{"compound": "a-Zn0.42P0.32Ge0.26O1.74", "method": "ML-r2SCAN+rVV10", "remark": "a learned potential made the glass", "Young's modulus [GPa]": 63}